Surrogate-model predictions

Formula, Theory, Remark, Result
F-43m AgI(110) on P21/c Sr2B2O5(001), ML-r2SCAN+rVV10, -, ideal work of separation (W_sep) 0.27 J m-2
HfSe3 (001) [P2_1/m] covered by CuInS2 (110) [I-42d], ML-r2SCAN+rVV10, -, ideal work of separation (W_sep) 0.42 J m-2
KCl (100) [Fm-3m] covered by PtGe2 (010) [Pnnm], ML-r2SCAN+rVV10, this method failed a lab check: work of separation, ideal work of separation (W_sep) 0.25 J m-2
Ir (100) [Fm-3m] covered by Th (110) [Fm-3m], ML-r2SCAN+rVV10, -, ideal work of separation (W_sep) 5.03 J m-2
MoN (11-20) [P6_3mc] covered by Pa (110) [I4/mmm], ML-r2SCAN+rVV10, -, ideal work of separation (W_sep) 4.88 J m-2
YVO4 (100) [I4_1/amd] covered by NbAu2 (10-10) [P6/mmm], ML-r2SCAN+rVV10, this method failed a lab check: work of separation, ideal work of separation (W_sep) 1.88 J m-2
Cu (111)/Y2SiO5 (−111) (X2 oxyorthosilicate structure), ML-r2SCAN+rVV10, this method failed a lab check: a work of adhesion's change between two substrates, separation work 1.16 J m-2
YPt2 (100) [Fd-3m] covered by Cr3C2 (001) [Pnma], ML-r2SCAN+rVV10, -, ideal work of separation (W_sep) 3.67 J m-2
CdP2 (110) [Pna2_1] covered by HfO2 (210) [Pca2_1], ML-r2SCAN+rVV10, -, ideal work of separation (W_sep) 1.03 J m-2
CuCl (110) [F-43m] covered by Cu2O (110) [Pn-3m], ML-r2SCAN+rVV10, -, ideal work of separation (W_sep) 0.87 J m-2
Fm-3m HgPo(100) on P63/mmc Hf(10-10), ML-r2SCAN+rVV10, -, ideal work of separation (W_sep) 2.9 J m-2
HfRu (100) [Pm-3m] covered by NbPd3 (112) [I4/mmm], ML-r2SCAN+rVV10, -, ideal work of separation (W_sep) 4.28 J m-2
InAs (110) [F-43m] covered by Ti2GaC (10-10) [P6_3/mmc], ML-r2SCAN+rVV10, this method failed a lab check: work of separation, ideal work of separation (W_sep) 1.23 J m-2
Ag (111) [Fm-3m] covered by Hf5Al3N (0001) [P6_3/mcm], ML-r2SCAN+rVV10, -, ideal work of separation (W_sep) 2.66 J m-2
BiOF (001) [P4/nmm] covered by InTe (100) [Fm-3m], ML-r2SCAN+rVV10, this method failed a lab check: work of separation, ideal work of separation (W_sep) 0.4 J m-2
HfMo2 (111) [Fd-3m] covered by Pt2Si (101) [I4/mmm], ML-r2SCAN+rVV10, -, ideal work of separation (W_sep) 4.16 J m-2
I-4 Ni3P(101) on P2/c YTaO4(010), ML-r2SCAN+rVV10, this method failed a lab check: work of separation, ideal work of separation (W_sep) 0.86 J m-2
Cmcm YSi(010) on R-3c GaF3(11-20), ML-r2SCAN+rVV10, this method failed a lab check: work of separation, ideal work of separation (W_sep) 2.2 J m-2
LaZn (100) [Pm-3m] covered by PtSi (100) [Pnma], ML-r2SCAN+rVV10, -, ideal work of separation (W_sep) 3.42 J m-2
YIr2 (111) [Fd-3m] covered by ScSe (100) [Fm-3m], ML-r2SCAN+rVV10, -, ideal work of separation (W_sep) 2.32 J m-2
R-3m Pt3Te4(0001) on Pm-3n Mo3Ge(111), ML-r2SCAN+rVV10, -, ideal work of separation (W_sep) 2.33 J m-2
TiSi2 (010) [Fddd] covered by TiB2 (10-11) [P6/mmm], ML-r2SCAN+rVV10, -, ideal work of separation (W_sep) 3.02 J m-2
LaOS (110) [Cmce] covered by MoN (10-11) [P6_3mc], ML-r2SCAN+rVV10, this method failed a lab check: work of separation, ideal work of separation (W_sep) 2.04 J m-2
Ta2C (0001) [P-3m1] covered by Pd (110) [Fm-3m], ML-r2SCAN+rVV10, -, ideal work of separation (W_sep) 5.35 J m-2